# Approximate values from a learned model for possibly hypothetical materials

a-Ge4Sb35Se61 was studied in ML-r²SCAN+rVV10 (remark: a learned potential made the glass), where its density equals 5.1 g/cc.
Within ML-HSE06, Hf-site Nb in NASICON-type NaHf2(AsO4)3 (remark: further charges may be stable) is found to have a (+/0) defect level above the top of the valence band of 3.8 eV.
Within ML-r²SCAN, VNi3 on GaP(110) is found to have an interfacial energy γ of 0.7 J m⁻².
Within ML-r²SCAN+rVV10, monoclinic MgH3C6ICl16 (P21/m, monoclinic) is found to have a formation energy per atom of -0.5 eV/atom.
Within ML-HSE06 + SOC, In0.5Ga0.5Sb/Al0.125Ga0.875As0.25Sb0.75 on GaSb(001) (remark: this method failed a lab check) is found to have a VBM of the first layer relative to the second layer of 0.2 eV.
Within ML-r²SCAN, the Ag3In/ZnTe(001) metal-semiconductor junction is found to have an interfacial energy γ of 0.5 J m⁻².
Within ML-r²SCAN, amorphous Sn41In30As29 oxide (remark: a learned potential made the glass) is found to have a static relative permittivity of 13.
Within ML-r²SCAN with HSE06 band edges, the Sc2Pt/Si(001) metal-semiconductor junction, with interfacial S (remark: this method failed a lab check) is found to have an n-type Schottky barrier height of 0.2 eV.
the Ta2Se–BiOBr monolayer interface was studied in ML-r²SCAN+rVV10 with HSE06 band edges (remark: this method failed a lab check), where its n-type Schottky barrier height equals -0.4 eV.
a-Ag4Te87S9 was studied in ML-r²SCAN with HSE06's shift (remark: a learned potential made the glass; this method failed a lab check), where its predicted optical band gap (Tauc) equals 0.4 eV.
Within ML-r²SCAN, Tc in Mo at 550 K is found to have a ΔG_seg at grain boundaries of -0.4 eV.
Within ML-r²SCAN+rVV10 with HSE06 band edges, orthorhombic RuGa2(010) covered by cubic ErSb(100) (remark: this method failed a lab check; 4f levels left out) is found to have an n-type Schottky barrier height of 0.8 eV.
Within ML-r²SCAN, a film of MnCa on a-HfO2 (remark: a learned potential made the glass) is found to have an unrelaxed work of separation of 2.7 J m⁻².
Within ML-r²SCAN on a learned potential's paths, Ni_{i} migration in cubic Ni2HfAl (Fm-3m, cubic) (path: the easiest) is found to have an E_mig of 0.2 eV.
Within ML-r²SCAN, Si at infinite dilution in hexagonal Zr (P63/mmc, hexagonal) is found to have a heat of solution with respect to the pure elemental solute of -1.0 eV.
Within ML-r²SCAN+rVV10, a-Si0.54Al0.4Y0.06O0.513N0.838 (remark: a learned potential made the glass) is found to have a modulus of elasticity of 189 GPa.
Within ML-r²SCAN+rVV10 with HSE06 band edges, the Mg(0001)–MoSSe monolayer (Se side down) interface (remark: this method failed a lab check) is found to have an n-type Schottky barrier height of 0.6 eV.
La and Ge on each other's sites in Sr3La2Nb6GeCO19 (P31c) (charge: 0) was studied in ML-r²SCAN+U, where its formation energy of a close antisite pair equals 1.9 eV.
Within ML-r²SCAN+rVV10, a monoclinic ordered Sb2Te2.5S0.5(301) slab (P21/m, monoclinic) is found to have a surface energy of 0.3 J m⁻².
Within ML-r²SCAN with HSE06's shift, amorphous Al70Zn30 oxide (remark: a learned potential made the glass; this method failed a lab check) is found to have a predicted optical band gap (Tauc) of 4.2 eV.
Within ML-r²SCAN, the ScGa2/In2AsP(001) metal-semiconductor junction is found to have an interfacial energy γ of 0.1 J m⁻².
The (001) surface of RhNi6Pb (P4/nmm) was studied in ML-r²SCAN, where its r2SCAN-calculated hydrogen adsorption energy ΔE_H equals -0.1 eV.
cubic PuSc3Ir4O14 (Fd-3m, cubic) was studied in ML-r²SCAN, where its predicted bandgap energy equals 0.0 eV.
YSc7TiIr21O45 (Cmmm) (at 300 K) was studied in ML-r²SCAN, where its phonon thermal conductivity of the isotopically pure crystal equals 16 W/(m·K).